# Machine-learning estimates for materials that may not exist (not calculations)

| formula | symmetry | theory | shear modulus of elasticity [GPa] |
|---|---|---|---|
| Cs<sub>2</sub>Fe<sub>5</sub>Li<sub>6</sub>O<sub>13</sub> | P3m1 | ML-r2SCAN+U | 42.3 |